These calculated values have been blurred a little, so none is exact.

For the electron Schottky barrier shift Δφ_Bn for Ga for Si in plane 3 (site 4, with 4 Si as neighbours) at a contact of amorphous Co0.50Si0.50 on Si, sample 3, the approximate r²SCAN (VASP, unrelaxed) value is 0.41 eV.
Applied to the nitrogen-aluminum pair (N_{Se}–Al_{Zn}) in zinc-blende ZnSe, approximate HSE06 gives the E_b (positive if bound) for neutral defects as about 3.50 eV.
This section concerns an interfacial Mg_Ge or Mg_Si defect in the Si₀.₅Ge₀.₅/Si(111) heterostructure (1.95×10¹⁴/cm²) (remark: the alloy is an ordered stand-in), whose energy with respect to the main interfacial site when replacing silicon in the first atomic layer of Si₀.₅Ge₀.₅ in approximate HSE06 is 0.0 eV.
Applied to the vacancy-vacancy pair (V_{O}–V_{O}) in wurtzite ZnO (remark: v_O–v_O(+4) may not be converged), approximate HSE06 gives the E_b (positive if bound) for Fermi energy at the valence band edge as -1.58 eV.
The approximate HSE06 result for the (3+/1+) thermodynamic transition level above the valence band edge of the nitrogen-lanthanum pair (N_{O}–La_{Hf}) in HfSiO₄ (I4₁/amd) (remark: La_Hf–N_O(+1) has rearranged away from the named sites; the host may rearrange around La_Hf–N_O(+1); the host may rearrange around La_Hf–N_O(+3)) is 0.71 eV.
For B migration by the interstitial mechanism in MgO (Fm-3m, rock-salt, charge +3), the approximate r²SCAN E_m (3D) is about 2.86 eV.
Our approximate r²SCAN+rVV10 with HSE06 band edges estimate of the valence band offset E_v(CaMg₂Bi₂) − E_v(CdGeAs₂) for CaMg₂Bi₂(0001) [P-3m1] on CdGeAs₂(100) [I-42d] is 0.6 eV.
Next is the strontium-aluminum pair (Sr_{Hf}–Al_{Hf}) in baddeleyite-type HfO₂, where approximate HSE06 puts the E_b (positive if bound) for Fermi energy at the conduction band edge at about 0.1 eV.
At the approximate r²SCAN+rVV10 with HSE06 band edges level, the conduction band offset E_c(MoSi₂N₄) − E_c(Bi₂Te₂Se) for the 2D heterostructure MoSi₂N₄/Bi₂Te₂Se is 0.8 eV.
Result for the 2D heterostructure ZrSSe/WSi₂N₄ (remark: this method failed a lab check: barrier for holes), approximate r²SCAN+rVV10 with HSE06 band edges level, valence band offset E_v(WSi₂N₄) − E_v(ZrSSe): about 0.73 eV.
Result for In in place of Ge or Si at the interface of Si0.75Ge0.25 on Si(001) (1.69×10¹⁴ per cm²) (remark: the alloy is an ordered stand-in), approximate r²SCAN level, energy difference ΔE for Si-site substitution in the first Si atomic layer, measured from the main interface site: about 0.11 eV.
According to approximate PBE0, the E_b (positive if bound) for N_{O}⁰ + Na_{Zn}¹⁻ -> (N_{O}–Na_{Zn})¹⁻ for the sodium-nitrogen pair (Na_{Zn}–N_{O}) in wurtzite ZnO (remark: a level of Na_Zn may be missing) equals about 0.75 eV.
